Surrogate-model predictions

Calculations on substitutional Ga on the As sublattice paired with Y in place of one Ga atom in zinc-blende GaAs with ML-HSE06 yield a binding energy for Ga_As(0) + Y_Ga(0) → Ga_As–Y_Ga(0) of 0.33 eV.

Calculations on the Lu_In-Ta_Ga complex in In0.5Ga0.5As, with In and Ga in alternate (001) planes (the real alloy is mostly random) with ML-predicted HSE06 yield a binding energy at E_F = the conduction band's bottom of 0.05 eV.